Properties predicted by machine learning for materials that may not exist (not simulated directly)

formula  space group  case  method  remark  result
Ba4SrSi2N6  Fddd  -  ML-r2SCAN+rVV10  -  shear modulus 27.5 GPa
In4Co2IrPt  Pmmn  -  ML-DFT-LDA  -  bulk modulus B0 162 GPa
Fm-3m ThO2 (111) with an Immm V3B4 (001) overlayer  -  -  ML-r2SCAN+rVV10 with HSE06 band edges  this method failed a lab check  n-type Schottky barrier height 1.66 eV
amorphous Ta2Hf2O9 on monolayer WS2  -  -  ML-r2SCAN with hybrid band edges  a learned potential made the glass; this method failed a lab check  electron tunneling barrier 1.13 eV
CaCuP  P63/mmc  phosphorus vacancy, in the growth that favours it most  ML-r2SCAN with HSE06 band edges  further charges may be stable  defect formation energy at mid-gap 2.20 eV
InxAl1−xN (x = 0.3125)/AlxGa1−xN (x = 0.1875) heterostructure, pseudomorphic on In0.1875Ga0.8125N(0001)  -  -  ML-HSE06 + spin-orbit coupling  this method failed a lab check  valence band offset (In0.3125Al0.6875N relative to Al0.1875Ga0.8125N) -0.07 eV
a-(SiO2)0.832(SrO)0.116(Al2O3)0.053  -  -  ML-DFT (r2SCAN)  a learned potential made the glass  low-frequency dielectric constant 5.21
YPt2 on β-Ga2O3(100)  -  -  ML-r2SCAN with HSE06 band edges  this method failed a lab check  n-type Schottky barrier height 0.27 eV